Surrogate-model predictions

ML-r²SCAN+rVV10 run on Pt(111)/NiGe(011) (MnP type) stack (remark: this method has passed no lab check, and failed one on pairs that react) finished: reversible work per unit area to separate the interface into two free surfaces = 3.43 J/m^2
ML-r²SCAN+rVV10 run on Cu₂GeTe₃(121) on top of Cu₂HgSiTe₄(110) (remark: this method failed a lab check: work of separation) finished: work per unit area to separate the interface into two free surfaces = 0.79 J/m^2
ML-r²SCAN+rVV10 run on Lu₂SiO₅(201̄) on top of Y₂GeO₅(201̄) finished: work per unit area to separate the interface into two free surfaces = 3.02 J/m^2
ML-r²SCAN+rVV10 run on Ba(110)/Pb-terminated PbTiO₃(100) (tetragonal perovskite type) stack (remark: this method failed a lab check: a work of adhesion's change between two substrates) finished: reversible work per unit area to separate the interface into two free surfaces = 0.88 J/m^2
ML-r²SCAN+rVV10 run on LaTe(100) on top of AuSn₄(010) finished: work per unit area to separate the interface into two free surfaces = 1.3 J/m^2
ML-r²SCAN+rVV10 run on CoGa(110) on top of BaH₂(100) (remark: this method failed a lab check: work of separation) finished: work per unit area to separate the interface into two free surfaces = 1.5 J/m^2
ML-r²SCAN+rVV10 run on Pm-3m KMgH3(100) on F-43m GaAs(100) finished: work per unit area to separate the interface into two free surfaces = 0.97 J/m^2
ML-r²SCAN+rVV10 run on RuAl(100) on top of ZrAl₃(101) finished: work per unit area to separate the interface into two free surfaces = 5.48 J/m^2
ML-r²SCAN+rVV10 run on AlP(110) on top of CaNb₂O₆(010) finished: work per unit area to separate the interface into two free surfaces = 1.36 J/m^2
ML-r²SCAN+rVV10 run on t-HfO₂(100) on top of BaSnO₃(100) finished: work per unit area to separate the interface into two free surfaces = 1.87 J/m^2
ML-r²SCAN+rVV10 run on TiAl₃(001) on top of LaTaO₄(001) (remark: this method failed a lab check: work of separation) finished: work per unit area to separate the interface into two free surfaces = 1.36 J/m^2
ML-r²SCAN+rVV10 run on Y₂C(0001) on top of Ce₂N₂Se(011̄1) (remark: this method failed a lab check: work of separation) finished: work per unit area to separate the interface into two free surfaces = 2.18 J/m^2